Learned estimates of DFT results for possibly hypothetical materials

Crystal	Method	Remark	Young's modulus [GPa]
lanthanum titanium zirconium strontium oxide glass (La₀.₅₉Ti₀.₁₈Zr₀.₁₇Sr₀.₀₆O₁.₆₄₅)	ML-r²SCAN+rVV10	a learned potential made the glass	90
N-B glass (36 at.% B, balance N)	ML-r2SCAN meta-GGA	a learned potential made the glass; the modulus is about 15% above a fully relaxed glass's	177